Machine-learning estimates, not calculations

| formula | space group | system | method | remark | result |
|---|---|---|---|---|---|
| m-HfO2 | - | substitutional Ca impurity at the Hf site next to a substitutional Cd impurity at the Hf site (CaHf–CdHf) | estimated HSE06 hybrid DFT | - | binding energy (positive if they attract) (Ca_Hf(-2) + Cd_Hf(-2) → Ca_Hf–Cd_Hf(-4)) -0.71 eV |
| zinc-blende ZnSe | F-43m | substitutional Sc impurity at the Zn site next to a substitutional Sc impurity at the Zn site (ScZn–ScZn) | ML-estimated HSE06 hybrid DFT | shallow levels aren't counted | transition level above valence band (+2/+1) 2.31 eV |
| wurtzite BeO | - | substitutional Li impurity at the Be site next to a substitutional Ta impurity at the Be site (LiBe–TaBe) | surrogate HSE06 hybrid DFT | - | binding energy (positive if they attract) (Li_Be(-1) + Ta_Be(-2) + e⁻ → Li_Be–Ta_Be(-4)) -0.93 eV |
| zinc-blende InP | F-43m | substitutional As impurity at the In site next to a substitutional O impurity at the P site (AsIn–OP) | ML-HSE06 hybrid DFT | - | binding energy (positive if they attract) (Fermi level at mid-gap) 1 eV |
| periclase (MgO) | - | substitutional Cd impurity at the Mg site next to Ni at an interstitial site (Cd_Mg–Ni_i) | ML-predicted HSE06 hybrid DFT | - | binding energy (positive if they attract) (between neutral defects) 0.34 eV |
| α-quartz SiO2 | - | substitutional P impurity at the Si site next to a substitutional Se impurity at the O site (PSi–SeO) | ML-HSE06 hybrid DFT | - | binding energy (positive if they attract) (P_Si(+1) + Se_O(0) → P_Si–Se_O(+1)) 0.36 eV |
| GaN | P63mc | P diffusing interstitially, wurtzite, net charge +5 | ML-estimated r2SCAN meta-GGA | - | migration barrier 2.37 eV |
| β-Ga2O3 | C2/m | substitutional Ni impurity at the Ga site next to a substitutional Zn impurity at the Ga site (NiGa–ZnGa) | surrogate HSE06 hybrid DFT | shallow levels aren't counted | transition level above valence band (+1/0) 0.85 eV |
| Al2O3 | R-3c | Cu diffusing interstitially, corundum, net charge 0 | ML-predicted r2SCAN meta-GGA | - | migration barrier 1.45 eV |
| zinc-blende AlAs | - | substitutional Sr impurity at the Al site next to Na at an interstitial site (Sr_Al–Na_i) | estimated HSE06 hybrid DFT | - | binding energy (positive if they attract) (Fermi level at mid-gap) 0.62 eV |
| 4H-SiC | - | substitutional Sc impurity at the Si site next to N at an interstitial site (Sc_Si–N_i) | ML-estimated HSE06 hybrid DFT | - | binding energy (positive if they attract) (Sc_Si(0) + N_i(+2) → Sc_Si–N_i(+2)) 1.35 eV |
| C | Fd-3m | substitutional Se next to substitutional Si (SeC–SiC) | estimated HSE06 hybrid DFT | shallow levels aren't counted | transition level below conduction band (+1/0) 2.04 eV |
| diamond-cubic Ge | Fd-3m | substitutional Bi next to substitutional Te (BiGe–TeGe) | estimated HSE06 hybrid DFT | - | binding energy (positive if they attract) (Fermi level at mid-gap) -0.41 eV |
| c-BN | - | substitutional Be impurity at the B site next to a substitutional Hf impurity at the B site (BeB–HfB) | estimated HSE06 hybrid DFT | - | binding energy (positive if they attract) (between neutral defects) 5.86 eV |
| cubic GaAs | - | substitutional Na impurity at the Ga site next to H at an interstitial site (Na_Ga–H_i) | ML-predicted HSE06 hybrid DFT | - | binding energy (positive if they attract) (between neutral defects) 2.32 eV |
| HfZrO4 | Pc | substitutional Be impurity at the Zr site next to a substitutional Cu impurity at the Zr site (BeZr–CuZr), ordered mixed crystal | estimated HSE06 hybrid DFT | shallow levels aren't counted | transition level below conduction band (-4/-5) 2.13 eV |
| rutile TiO2 | P42/mnm | Se on O's site next to Sr on Ti's site | surrogate HSE06 hybrid DFT | - | binding energy (positive if they attract) (Se_O(+4) + Sr_Ti(0) → Se_O–Sr_Ti(+4)) 0.85 eV |
| YOF | R-3m | Mn migration by the interstitial mechanism, rhombohedral, charge +1 | ML-predicted r2SCAN meta-GGA | - | migration barrier 1.98 eV |
| NiSi | Pnma | vacancy-assisted diffusion of substitutional Ga on Si sites, orthorhombic | ML-estimated r2SCAN meta-GGA | - | migration barrier 1.68 eV |
| beta-Si3N4 | P63/m | substitutional Nb impurity at the Si site next to Fe at an interstitial site (Nb_Si–Fe_i) | ML-estimated HSE06 hybrid DFT | shallow levels aren't counted | transition level below conduction band (0/-1) 1.76 eV |
| zinc-blende SiGe | F-43m | Se on Si's site next to interstitial N, an ordered alloy | estimated HSE06 hybrid DFT | - | binding energy (positive if they attract) (Se_Si(0) + N_i(-1) → Se_Si–N_i(-1)) 0.51 eV |
| InGaAs2 | P-4m2 | Ru diffusing interstitially, ordered zinc-blende, net charge 0 | estimated r2SCAN meta-GGA | - | migration barrier 0.71 eV |
| cubic BAs | F-43m | Y on B's site next to interstitial F | ML-estimated HSE06 hybrid DFT | - | binding energy (positive if they attract) (between neutral defects) 0.85 eV |
| hafnon (HfSiO4) | - | substitutional P impurity at the Si site next to a substitutional Zr impurity at the Hf site (PSi–ZrHf) | estimated HSE06 hybrid DFT | - | binding energy (positive if they attract) (P_Si(-1) + Zr_Hf(-1) → P_Si–Zr_Hf(-2)) 0.21 eV |